Estimates, from a fitted model

# ML-estimated electron work function [eV]; ML-estimated bulk modulus K [GPa]; ML-estimated linear thermal expansion coefficient [10⁻⁶/K]
CH5N2InCl3 | 5.10, 13.2, 27
Eu3K2S4 | 2.85, 38.9, 19
GeP2S6 | 5.30, 14.3, 19
OH6NSnCl3 (Pc) | 4.91, 14.2, 27
HfTe | 3.82, 107, 10
AlYTe3 | 4.86, 26.0, 13
IrGa2InLi | 3.96, 98, 14
Ga2Mn3Sr2Rb6S11 | 3.64, 30.9, 20
CF6NSnI3 | 5.49, 11.0, 28
Cl3H6MgNO | 4.96, 19.5, 28
Ag2Ir0.6298Pd0.0402 | 4.63, 146, 13
Nb2.4Ge1.6 | 4.26, 185, 9
Bi1.75Sb0.25Te0.8Se2.2 | 5.28, 43.3, 15
AlV | 4.42, 134, 11
Mg9Si26Ir9W | 4.52, 144, 9